Estimated by a model fitted to DFT

- α-Al2O3, In_Al-Ti_Al complex: surrogate HSE06 binding energy for E_F pinned at the valence band's top -0.14 eV
- monoclinic ZrO2, Se atom occupying an O site beside Ga substituting for Zr: estimated HSE06 energy gain upon Ga_Zr(-1) + Se_O(0) → Ga_Zr–Se_O(-1) 1.15 eV
- monoclinic HfO2, N interstitial beside Ba in place of one Hf atom: ML-estimated HSE06 binding energy associated with Ba_Hf(-2) + N_i(+2) → Ba_Hf–N_i(0) 1.86 eV
- 4H-SiC, substitutional Fe on the Si site paired with Cl at a site normally held by C at nearest-neighbour distance: surrogate HSE06 binding energy (positive if they attract) (Cl_C(+1) + Fe_Si(-1) → Cl_C–Fe_Si(0)) 2.48 eV